Estimates, from a fitted model

Each compound, then its ML-estimated bulk modulus [GPa]
B2 Co2 N1 Y1 (I4/mmm, No. 139): 210
Ag4 Ba3 Pd9 S14: 62
Ba2 O6 Re1 Ru1: 170
Ti1 Zn1: 110
Ag1 Bi1 Cd1 O7 Si2: 90
Ga2 Rh1: 140
Ba3Mo0.99W0.01NbO8.5: 70
Ba2Fe15Ga2: 90
RbI0.92Br0.08: 12
Br3 F10 Sb1 Sr2: 32
Cs1 Er1 O2: 90
Co4 O9 Ru2: 170
Ca3 O14 Pd1 Sc6 Zn1: 160
Fe2 La2 P5: 100
O21 Pb4 S6 V2: 38
As1 Br1 F3 K1: 13
Mg3S2: 60
V2Pt2O7: 69
N1 Zn2: 110
Cs1.15Rb0.85: 2.2
Dy0.95La0.05MnO3: 170
Eu1 Na9 Ni3 S16 V3: 37
Zn9OsCo6S20: 70
Co1 In1 O3: 200
N2 Zn1: 80
In2TeW2O10: 76
As1 Rh1 Zr1: 180
Be0.92Mg0.08Se: 80
Cu1 Sr1: 24
C3 Mn5: 190
Ce1 Fe1 O3: 170
Ba1 Co2 O3: 90